Neural-network predictions for known or invented materials (not simulated directly).

| Formula | Symmetry | Theory | Result |
|---|---|---|---|
| SnGeSe4 | P-3m1 | ML-r2SCAN+rVV10 | average linear thermal expansion coefficient at 300 K 12.0 10⁻⁶/K |
| Pd5PtIn6 | No. 65 | ML-r2SCAN, quasi-harmonic to first order | average linear CTE at 300 K (r2SCAN) 16.9 10⁻⁶/K |
| TiCo2Si2 | I4/mmm | ML-r2SCAN, quasi-harmonic to first order | average linear CTE at 300 K (r2SCAN) 8.3 10⁻⁶/K |
| Sr2Ac3In2NiOs | No. 123 | ML-r²SCAN | average linear thermal expansion coefficient at 300 K 12.4 10⁻⁶/K |
| Yb3Ni3Ag6Sn2Pt8 | No. 174 | ML-r2SCAN, quasi-harmonic to first order | average linear CTE at 300 K (r2SCAN) 13.9 10⁻⁶/K |
| YMgFe2Ni2 | No. 44 | ML-r2SCAN, quasi-harmonic to first order | average linear CTE at 300 K (r2SCAN) 11.9 10⁻⁶/K |
| SrB2C | No. 166 | ML-r2SCAN, quasi-harmonic to first order | average linear CTE at 300 K (r2SCAN) 7.2 10⁻⁶/K |
| Mg4Zr5Ga9Ir6 | No. 65 | ML-r2SCAN, quasi-harmonic to first order | average linear CTE at 300 K (r2SCAN) 10.2 10⁻⁶/K |
| Li4Ca3Ge2N6 | C2/m | ML-r2SCAN, quasi-harmonic to first order | average linear CTE at 300 K (r2SCAN) 13.4 10⁻⁶/K |
| KCaMo3W3O18 | No. 1 | ML-r2SCAN, quasi-harmonic to first order | average linear CTE at 300 K (r2SCAN) 5.8 10⁻⁶/K |
| Mn2Ir3In3 | No. 1 | ML-r2SCAN, quasi-harmonic to first order | average linear CTE at 300 K (r2SCAN) 10.6 10⁻⁶/K |
| BaY3Fe14Ge4B6 | R-3m | ML-r2SCAN, quasi-harmonic to first order | average linear CTE at 300 K (r2SCAN) 10.1 10⁻⁶/K |
| Tb2BiO2 | No. 5 | ML-r2SCAN, quasi-harmonic to first order | average linear CTE at 300 K (r2SCAN) 10.1 10⁻⁶/K |
| Pt2HfO6 | No. 136 | ML-r2SCAN, quasi-harmonic to first order | average linear CTE at 300 K (r2SCAN) 2.5 10⁻⁶/K |
| Mn5NbSiB2 | No. 191 | ML-r2SCAN, quasi-harmonic to first order | average linear CTE at 300 K (r2SCAN) 9.1 10⁻⁶/K |
| Fe5Sb2 | No. 72 | ML-r²SCAN | average linear thermal expansion coefficient at 300 K 15.2 10⁻⁶/K |